Surrogate-model predictions

1. orthorhombic ScGe(010) deposited on hexagonal NbSi2(0001): ML-predicted r²SCAN+rVV10 ideal work of separation (W_sep) 2.79 J m-2
2. I4/mmm NbGa3(112) on Fm-3m Ir(100): ML-predicted r²SCAN+rVV10 ideal work of separation (W_sep) 4.77 J m-2
3. cubic CoSi2(110) deposited on tetragonal ZrO2(001): ML-predicted r²SCAN+rVV10 (remark: this method failed a lab check: work of separation) ideal work of separation (W_sep) 1.46 J m-2
4. fcc Pd(111) deposited on cubic ZrN(100): ML-predicted r²SCAN+rVV10 ideal work of separation (W_sep) 3.5 J m-2
5. Pm-3m LaSn3(110) on Imma Ca3GeO(121): ML-predicted r²SCAN+rVV10 (remark: this method failed a lab check: work of separation) ideal work of separation (W_sep) 1.38 J m-2
6. hexagonal K3Bi(10-11) deposited on rhombohedral CuRhO2(01-12): ML-predicted r²SCAN+rVV10 ideal work of separation (W_sep) 1.17 J m-2
7. Ni(001) on Si3N4(0001) (α-silicon nitride structure): ML-predicted r²SCAN+rVV10 (remark: this method failed its lab check) separation work 2.96 J m-2
8. NiAl(110)/delafossite-structured PtCoO2(11−20): ML-predicted r²SCAN+rVV10 (remark: this method has passed no lab check, and failed one on pairs that react) separation work 2.85 J m-2
9. Fm-3m La(111) on F-43m ZnSe(110): ML-predicted r²SCAN+rVV10 (remark: this method failed a lab check: work of separation) ideal work of separation (W_sep) 1.76 J m-2
10. tetragonal Zr2Ni(211) deposited on orthorhombic BaPd(010): ML-predicted r²SCAN+rVV10 ideal work of separation (W_sep) 1.76 J m-2
11. fcc Rh(110) deposited on cubic Mg2Sn(110): ML-predicted r²SCAN+rVV10 (remark: this method failed a lab check: work of separation) ideal work of separation (W_sep) 3.71 J m-2
12. tetragonal Nb5Te4(100) deposited on trigonal CaZn2As2(0001): ML-predicted r²SCAN+rVV10 (remark: this method failed a lab check: work of separation) ideal work of separation (W_sep) 0.29 J m-2
13. trigonal Zr5Te6(10-11) deposited on tetragonal CdSnP2(110): ML-predicted r²SCAN+rVV10 (remark: this method failed a lab check: work of separation) ideal work of separation (W_sep) 0.9 J m-2
14. Li(110) on Ti-ended TiB2(0001) (aluminium diboride structure): ML-predicted r²SCAN+rVV10 (remark: this method has passed no lab check, and failed one on pairs that react) separation work 2.23 J m-2
15. bcc K(110) deposited on NaCl-type HoS(100): ML-predicted r²SCAN+rVV10 ideal work of separation (W_sep) 0.5 J m-2
16. L12 NbIr3(110) deposited on monoclinic Cu2SiSe3(010): ML-predicted r²SCAN+rVV10 (remark: this method failed a lab check: work of separation) ideal work of separation (W_sep) 3.2 J m-2